Estimates from a network trained on simulations for real and hypothetical materials (not simulated directly):

1. Ba2RhH6 [Fm-3m]: ML-DFT (r2SCAN) Debye temperature θ$_D$ 289 K
2. manganese iron ruthenium oxide MnFe$_2$RuO$_8$ [Cmmm]: ML-r2SCAN+U Poisson's ratio ν 0.307